| Crystal | Symmetry | System | Method | Tr(κ_L)/3 of the isotopically pure material at 300 K (BTE, r2SCAN functional) [W/m·K] |
|---|---|---|---|---|
| Pb4Sn2NbAsO13 | Pmn21 | - | ML-r2SCAN | 1.08 |
| Al2UO6 (aluminum uranium oxide) | P321 | temperature: 300 | ML-r2SCAN | 7.3 |